{"formula": "NiAlF₆", "sg": "R-3", "xc": "ML-r2SCAN+U", "logarithmic derivative of the magnetic moment with respect to volume": 0.05}
{"formula": "Ce₂Hf₃O₉", "sg": "P-1", "xc": "ML-r2SCAN+U", "logarithmic derivative of the magnetic moment with respect to volume": 0.13}
{"formula": "Ca₂NiCoGe₄O₁₂", "sg": "C2", "xc": "ML-r2SCAN+U", "logarithmic derivative of the magnetic moment with respect to volume": 0.01}
{"formula": "Mn₃Ga₂Cu₃O₆", "sg": "Pmmm", "xc": "ML-r²SCAN", "logarithmic derivative of the magnetic moment with respect to volume": 0.23}
{"formula": "Sr₃MgMn₂O₇", "sg": "Pmm2", "xc": "ML-r2SCAN+U", "logarithmic derivative of the magnetic moment with respect to volume": 0.24}
{"formula": "Al₆ZnIr", "sg": "Amm2", "xc": "ML-r²SCAN", "logarithmic derivative of the magnetic moment with respect to volume": 1.33}
{"formula": "In₃CuRh₂", "sg": "P4/mmm", "xc": "ML-r²SCAN", "logarithmic derivative of the magnetic moment with respect to volume": 3.33}
{"formula": "Cr₃In₇Ge₄", "sg": "Pm-3n", "xc": "ML-r²SCAN", "logarithmic derivative of the magnetic moment with respect to volume": 1.23}
{"formula": "Mn₂V₂CoO₈", "sg": "C2/m", "xc": "ML-r2SCAN+U", "logarithmic derivative of the magnetic moment with respect to volume": 0.10}
{"formula": "Y4Co4Mg", "sg": "C2/m", "xc": "ML-r²SCAN", "logarithmic derivative of the magnetic moment with respect to volume": 1.47}
{"formula": "Na₂MnI₈", "sg": "C2/m", "xc": "ML-r2SCAN+U", "logarithmic derivative of the magnetic moment with respect to volume": 0.16}
{"formula": "Sr₂NiRuO₆", "sg": "Fm-3m", "xc": "ML-r2SCAN+U", "logarithmic derivative of the magnetic moment with respect to volume": 0.00}
{"formula": "Sr₃MnNbGa₁₈Pd₁₄", "sg": "P4/mmm", "xc": "ML-r²SCAN", "logarithmic derivative of the magnetic moment with respect to volume": 0.55}
{"formula": "Co₃GaSn₂", "sg": "P6/mmm", "xc": "ML-r²SCAN", "logarithmic derivative of the magnetic moment with respect to volume": 3.25}
{"formula": "Sr₂RuPt₇Ag₃", "sg": "I-4m2", "xc": "ML-r²SCAN", "logarithmic derivative of the magnetic moment with respect to volume": 1.20}
{"formula": "NiPt₇", "sg": "Fm-3m", "xc": "ML-r²SCAN", "logarithmic derivative of the magnetic moment with respect to volume": 1.52}
{"formula": "Zr₂TaCo₂", "sg": "I4/mmm", "xc": "ML-r²SCAN", "logarithmic derivative of the magnetic moment with respect to volume": 5.59}
{"formula": "FVS2", "sg": "P63/mmc", "xc": "ML-r²SCAN", "logarithmic derivative of the magnetic moment with respect to volume": 0.50}
{"formula": "CaCo₃O₆", "sg": "P-42₁m", "xc": "ML-r2SCAN+U", "logarithmic derivative of the magnetic moment with respect to volume": 1.02}
{"formula": "CaCrN₂", "sg": "P2₁/c", "xc": "ML-r²SCAN", "logarithmic derivative of the magnetic moment with respect to volume": 0.91}
{"formula": "Ir₂Pd₃Cu", "sg": "P4/mmm", "xc": "ML-r²SCAN", "logarithmic derivative of the magnetic moment with respect to volume": 7.18}
{"formula": "Zr₂MoGe₂", "sg": "P4/mbm", "xc": "ML-r²SCAN", "logarithmic derivative of the magnetic moment with respect to volume": 6.68}
{"formula": "MgHf₂Co₃", "sg": "P4/mmm", "xc": "ML-r²SCAN", "logarithmic derivative of the magnetic moment with respect to volume": 1.79}
{"formula": "CeFeHg4", "sg": "I222", "xc": "ML-r²SCAN", "logarithmic derivative of the magnetic moment with respect to volume": 0.44}